Estimates, from a fitted model

For each compound: ML-estimated band gap E_g [eV]; ML-estimated volume per atom [Å³ per atom]; ML-estimated room-temperature thermal conductivity [W/(m K)]; ML-estimated formation enthalpy [eV per atom]; ML-estimated melting point [K]
zirconium silver cobalt fluoride (Zr₃AgCo₃F₂₀) = 3.43 14.95 1.44 -3.16 943
Y₂MnGe₂S₆O = 2.39 20.5 1.56 -1.54 1348
Lu(BSe₂)₃ = 2.01 21.7 2.38 -0.64 1123
potassium lanthanum yttrium telluride (KLa₀.₇₅Y₀.₂₅Te₂) = 2.37 37.5 1.46 -1.63 1470
Ag2Si2Hg3Se8 = 1.69 25.3 0.332 -0.35 961
zinc beryllium selenide (Zn₀.₈₇Be₀.₁₃Se) = 2.94 21.9 4.78 -0.88 1621
GaFeSO₆ = 2.75 11.81 5.0 -1.76 1149
In0.95Ga0.05S = 1.91 23.6 2.56 -0.69 1074
Mg₈Cd₆Te₅Se₉ = 2.60 28.8 1.82 -1.01 1352
Li₀.₅GePb₁.₆₉Eu₀.₀₆S₄ = 2.02 24.0 0.66 -0.63 1027
InI₂.₅₅Cl₀.₄₅ = 2.51 37.7 0.59 -0.70 570
SnTe₂PdSe = 0.67 26.9 1.08 -0.32 897
CsCu₃Si₀.₈₅Ge₀.₁₅Te₄ = 1.32 28.7 0.84 -0.38 1029
praseodymium yttrium sulfide (Pr₀.₀₃Y₁.₉₇S₃) = 2.76 23.2 2.17 -2.40 1866
Sr₃Ag₂(SiO₄)₂ = 3.61 14.33 1.50 -2.68 1619
Lu₀.₅₉Tm₀.₄₁PO₄ = 8.29 11.69 6.7 -3.37 1911
monoclinic AgAsNiS₃ (#14) = 1.17 18.86 0.68 -0.29 835
ReC₄.₉₇Fe₀.₀₃BrO₅ = 2.85 18.27 3.88 -0.62 677
copper silver iodide (Cu₀.₁₈Ag₀.₈₂I) = 2.80 32.9 0.262 -0.33 720
thallium silver sulfide (Tl₀.₉₉Ag₀.₀₁S) = 1.10 26.0 0.57 -0.27 808
cobalt copper rhodium fluoride (Co₂Cu₂RhF₁₂) = 2.43 11.96 2.21 -1.96 922
Cs2AgScI6 = 2.67 41.0 0.365 -1.40 918
orthorhombic barium manganese palladium oxide (Ba₄Mn₂.₇Pd₀.₃O₁₀) (#64) = 1.54 14.36 1.63 -2.55 1792
tin titanium sulfide (Sn₃TiS₈) = 1.46 22.1 1.64 -0.73 1067
HfSeO = 2.48 16.52 4.17 -2.68 2099
rhombohedral MgSnO₃ (magnesium metastannate) (#148) = 4.65 11.17 10.9 -2.43 2237
lithium magnesium gallium telluride (LiMg₂GaTe₄) = 2.38 31.1 3.17 -0.86 1092
barium aluminum antimonide (Ba₃AlSb₃) = 0.82 38.1 0.84 -1.05 1413
I41/amd LaGdV2O8 = 3.56 14.34 6.0 -3.15 1928
SnTe₀.₉₃Se₀.₀₇ = 0.22 31.5 2.11 -0.31 1004
In4As3P = 0.59 27.2 12.4 -0.31 1182
cesium ytterbium silver telluride (Cs₂YbAg₃Te₄) = 1.03 33.0 0.500 -0.90 1149